Output of a DFT surrogate (not simulated directly)

ML-r2SCAN+rVV10 with HSE06 band edges run on chalcopyrite MgSnSb2, Al_Sn center (remark: further charges may be stable) finished: ε(0/-) − E_v = 0.01 eV
ML-DFT-HSE06 run on ScAsS3 (Cmc21), S_As center (remark: further charges may be stable) finished: ε(0/-) − E_v = 0.56 eV
ML-DD-RSH-CAM run on Ba8Al10O5(BO3)12 (P-1), N on O's site (remark: further charges may be stable) finished: ε(0/-) − E_v = 4.62 eV
ML-DD-RSH-CAM run on Ga15Hg3P13Se6 (R3m), P vacancy (remark: further charges may be stable) finished: ε(0/-) − E_v = 0.94 eV
ML-DD-RSH-CAM run on MnAu2SnS4 (C2221), vanadium replacing tin (remark: further charges may be stable) finished: ε(0/-) − E_v = 0.69 eV
ML-DFT-HSE06 run on SrSiP2 (C2/m), P_i center (remark: further charges may be stable) finished: ε(0/-) − E_v = 0.98 eV
ML-DD-RSH-CAM run on Cs3UBi3Se2S6 (P-1), Cl on S's site (remark: further charges may be stable) finished: ε(0/-) − E_v = 2.31 eV
ML-DFT-HSE06 run on SiSeS (Cmmm), I on Se's site (remark: further charges may be stable) finished: ε(0/-) − E_v = 2.28 eV
ML-DD-RSH-CAM run on In2GeTe (I-42d), Mg_In center (remark: further charges may be stable) finished: ε(0/-) − E_v = 0.03 eV
ML-r2SCAN+rVV10 with HSE06 band edges run on Ag2CdSiSe4 (I-42m), Mg_Cd center (remark: further charges may be stable) finished: ε(0/-) − E_v = 1.76 eV
ML-r2SCAN+rVV10 with HSE06 band edges run on YAsO3 (C2/c), Vac_O center (remark: further charges may be stable) finished: ε(0/-) − E_v = 4.11 eV
ML-DD-RSH-CAM run on Mg2CdBe2Te5 (P-1), N_Te center (remark: further charges may be stable) finished: ε(0/-) − E_v = 0.23 eV
ML-r2SCAN+rVV10 with HSE06 band edges run on Ba2MgBi2 (Cmc21), Na_Mg center (remark: further charges may be stable) finished: ε(0/-) − E_v = 0.00 eV
ML-r2SCAN with HSE06 band edges run on YScO2S (P21/m), Mg_Y center (remark: further charges may be stable) finished: ε(0/-) − E_v = 0.58 eV
ML-DD-RSH-CAM run on calcium pyrotantalate (Ca2Ta2O7) (C2/m), Ag_Ta center (remark: further charges may be stable) finished: ε(0/-) − E_v = 3.25 eV
ML-DD-RSH-CAM run on Li4SO5 (P-1), Ta_S center (remark: further charges may be stable) finished: ε(0/-) − E_v = 5.15 eV